Neural-network predictions for possibly hypothetical materials (not first-principles results):

Q: What does ML-r2SCAN+rVV10 with HSE06 band edges give for a CoSi₂ (111) (Fm3̄m) contact on PbTi₃O₇ (001) (P2₁/m) (remark: this method failed a lab check)?
A: The Schottky barrier to the conduction band is 0.71 eV.